Predictions of a model fitted to DFT for real and hypothetical materials (not calculations)

## Si39C41 in P1, #1
ML-r²SCANh results
predicted band gap Eg: 2.85 eV